These calculated values have been blurred a little, so none is exact

approximate DFT-HSE06 run on alpha-Ge, phosphorus–bismuth defect pair (P_{Ge}–Bi_{Ge}) finished: binding energy of the complex for Bi_{Ge}⁺ + P_{Ge}⁺ → (Bi_{Ge}–P_{Ge})²⁺ (positive means attraction) = -0.49 eV
approximate DFT-HSE06 run on A-type La₂O₃, zirconium–aluminum defect pair (Zr_{La}–Al_{La}) finished: binding energy of the complex for Al_{La}⁰ + Zr_{La}⁺ → (Al_{La}–Zr_{La})⁺ (positive means attraction) = 0.27 eV
approximate DFT-HSE06 run on 4H-SiC, hydrogen–phosphorus defect pair (Hᵢ–P_{Si}) finished: binding energy of the complex for Fermi level at the valence band maximum (positive means attraction) = -0.23 eV
approximate DFT-HSE06 run on cubic CaF₂, calcium divacancy (V_{Ca}–V_{Ca}) (remark: the host may rearrange around v_Ca–v_Ca(0); the host may rearrange around v_Ca(0)) finished: binding energy of the complex for neutral defects (positive means attraction) = 0.74 eV
approximate DFT-HSE06 run on β-Si3N4 [P63/m], Al on Si's site next to Ge on Si's site finished: binding energy of the complex for Al_{Si}⁰ + Ge_{Si}⁰ → (Al_{Si}–Ge_{Si})⁰ (positive means attraction) = 0.11 eV
approximate DFT-HSE06 run on wurtzite ZnO, aluminum–aluminum defect pair (Al_{Zn}–Al_{Zn}) finished: binding energy of the complex for neutral defects (positive means attraction) = 0.01 eV
approximate DFT-HSE06 run on monoclinic HfO₂, nitrogen–nitrogen defect pair (N_{O}–N_{O}) finished: binding energy of the complex for N_{O}⁻ + N_{O}⁻ → (N_{O}–N_{O})²⁻ (positive means attraction) = -0.5 eV
approximate DFT-HSE06 run on α-Al₂O₃ [R3̄c, No. 167], titanium–germanium defect pair (Ti_{Al}–Ge_{Al}) (remark: some electrons of Ge_Al(-3) may be the host's own) finished: binding energy of the complex for Ge_{Al}³⁻ + Ti_{Al}⁻ → (Ge_{Al}–Ti_{Al})⁴⁻ (positive means attraction) = -0.56 eV
approximate DFT-HSE06 run on monoclinic Ga₂O₃, zirconium–sulfur defect pair (Zr_{Ga}–S_{O}) finished: binding energy of the complex for neutral defects (positive means attraction) = -0.48 eV
approximate DFT-HSE06 run on diamond cubic Si [Fd3̄m, No. 227], fluorine–vacancy defect pair (Fᵢ–V_{Si}) finished: binding energy of the complex for V_{Si}⁰ + Fᵢ⁻ → (V_{Si}–Fᵢ)⁻ (positive means attraction) = 2.74 eV
approximate DFT-HSE06 run on sinoite (Si₂N₂O), boron–boron defect pair (B_{Si}–B_{Si}) finished: binding energy of the complex for B_{Si}⁻ + B_{Si}⁻ → (B_{Si}–B_{Si})²⁻ (positive means attraction) = -1.24 eV
approximate DFT-HSE06 run on α-quartz SiO₂, copper–germanium defect pair (Cuᵢ–Ge_{Si}) finished: binding energy of the complex for neutral defects (positive means attraction) = 0.8 eV